| crystal | method | remark | hole barrier from the first layer into the second [eV] |
|---|---|---|---|
| interface of In0.1875Al0.8125As0.1875Sb0.8125 with GaSb on InAs(001) | ML-HSE06 with spin–orbit coupling | this method failed a lab check | -0.43 |